Output of a DFT surrogate (not calculations):

Calculations on ReV3Hf2 (P6_3/mmc, hexagonal) with ML-r2SCAN meta-GGA yield an interband imaginary permittivity ε″ at 2 eV of 34.